ML estimates for known or invented materials.

Formula, Method, Remark, n-type Schottky barrier [eV]
Ge(110)/Be4B interface, ML-r2SCAN with HSE06 band edges, this method failed a lab check, 0.39
TaRu on H-terminated diamond(001), ML-r2SCAN with HSE06 band edges, this method failed a lab check, 4.41
Ti4P3 on ZnO(000-1), ML-r2SCAN with HSE06 band edges, this method failed a lab check, 0.10
GaAs(110)/V3Pt interface, ML-r2SCAN with HSE06 band edges, this method failed a lab check, 0.57
BeTe(001)/NiSb2 interface, ML-r2SCAN with HSE06 band edges, this method failed a lab check, 1.96
BeCu on AlP(110), ML-r2SCAN with HSE06 band edges, this method failed a lab check, 0.69
ZnSe(001)/RuGa interface, ML-r2SCAN with HSE06 band edges, this method failed a lab check, 1.21
Ge(100)/Lu5Si3 interface, ML-r2SCAN with HSE06 band edges, this method failed a lab check, 0.27
AlN(000-1)/ZrZn interface, ML-r2SCAN with HSE06 band edges, this method failed a lab check, 1.95
InGaAs2(110)/ZrOs2 interface, ML-r2SCAN with HSE06 band edges, this method failed a lab check, -0.22
GaN(0001)/Mo2S3 interface, ML-r2SCAN with HSE06 band edges, this method failed a lab check, 0.28
InAlAs2(001)/HfW2 interface, ML-r2SCAN with HSE06 band edges, this method failed a lab check, 0.52